Compound & Space group & Theory & Remark & Result \\
\hline
melt-quenched amorphous B0.7Li0.16Ta0.14Ox & - & ML-r2SCAN+rVV10 & a learned potential made the glass & density 3.3 g/cm³ \\
Al0.8Hf0.2O1.37N0.15/Si interface & - & ML-r2SCAN with hybrid band edges & a learned potential made the glass; this method failed a lab check & electron barrier 1.5 eV \\
CsGeAs & P6_3mc, hexagonal & ML-DFT (r2SCAN) & - & formation energy -0.4 eV per atom \\
AlxGa1−xP (x = 0.75)/AlP interface grown on GaAs(110) & - & ML-HSE06+SOC & this method failed a lab check & electron barrier from the first layer into the second -0.1 eV \\